## B₂Li₂₈O₂₃Ti₃ [P6₃cm]
ML-HSE06 results
optical dielectric constant: 2.72

## O₁₈S₃V₅Y₂ [P2₁]
ML-r2SCAN results
remark: without LO-TO splitting
highest Γ-point phonon frequency: 1121 1/cm

## barium orthosilicate (Ba₂SiO₄) [I4/mmm]
ML-r2SCAN results
formation enthalpy: -2.95 eV per atom

## VSe [P-62m]
ML-r2SCAN+U results
remark: without LO-TO splitting
highest Γ-point phonon frequency: 269 1/cm